{"compound": "BaV2As2", "space_group": "Pc", "method": "ML-r2SCAN", "T_vis of a 10 nm film [%]": 36.7}
{"compound": "Cu3RhLu2Ge4", "space_group": "P-6m2", "method": "ML-r2SCAN", "reflectance dip wavelength [nm]": 520}
{"compound": "Sr5As3O12Br", "space_group": "P6_3/m", "method": "ML-r2SCAN", "electron-polaron binding energy Eb [meV]": 126}
{"compound": "AgSbS2", "space_group": "C2/c", "system": "(10-1) surface, from the bulk band edges", "method": "ML-r2SCAN", "EA [eV]": 3.78}
{"compound": "SrAl2Ge2O8", "space_group": "P-3", "method": "ML-r2SCAN", "r²SCAN energy gap without spin-orbit interaction [eV]": 4.63}
{"compound": "CuNbSi", "space_group": "P4/nmm", "method": "ML-r2SCAN", "square root of the mean-square Fermi velocity [×10⁵ m/s]": 4.92}
{"compound": "AgLaGe2S6", "space_group": "P-31c", "method": "ML-r2SCAN and r2SCAN+rVV10", "birefringence": 0.143}
{"compound": "CuV2SbSe4", "space_group": "Pnma", "method": "ML-r2SCAN+rVV10", "vibrational Helmholtz free energy at 200 K [meV atom⁻¹]": 5.8}
{"compound": "AcAg3Te3", "space_group": "R-3", "method": "ML-r2SCAN+rVV10", "stiffness coefficient c44 [GPa]": 16.0}
{"compound": "PdCu6Ag", "space_group": "P4/mmm", "method": "ML-r2SCAN", "quasi-static Q_LSPR (−ε1/ε2) at 633 nm": 1.04}
{"compound": "ZnGa2Te4(001) covered by YNiSb(100)", "method": "ML-r2SCAN+rVV10 with HSE06 band edges", "conduction band offset ΔEc (positive if lower in ZnGa2Te4) [eV]": -0.26}
{"compound": "H3O7UNb", "space_group": "Pmc2_1", "method": "ML-r2SCAN+rVV10", "electron mass parallel to the c-axis [m_0]": 11.4}
{"compound": "InCu6Mg", "space_group": "Amm2", "method": "ML-r2SCAN", "imaginary part of the dielectric constant at a wavelength of 633 nm": 5.5}
{"compound": "Ta3AsP6O24", "space_group": "R3", "method": "ML-HSE06", "electronic contribution to the polarizability [Å³ per formula unit]": 45.3}
{"compound": "Bi3Mg5Se", "space_group": "P6_3/mcm", "method": "ML-r2SCAN", "stiffness coefficient c12 [GPa]": 44}
{"compound": "ZnFe2CuBi4O12", "space_group": "P21", "method": "ML-r2SCANh", "magnetic energy difference ΔE = E_other − EFM (lowest-energy other order) [meV per magnetic atom]": -76}